Estimated by a model fitted to DFT

Task: estimate the ML-HSE06 result for P on the O sublattice in the first coordination shell of the Ba_Hf substitutional defect in polar orthorhombic HfO2 (remark: shallow levels aren't counted).
Answer: +3/+1 level relative to the VBM 2.53 eV

Q: What does estimated HSE06 give for a complex of a Cu atom at an interstitial site and a Cu_i interstitial in 3C-SiC (space group F-43m) (remark: shallow levels aren't counted)?
A: The +2/0 thermodynamic level (from VBM) is 1.56 eV.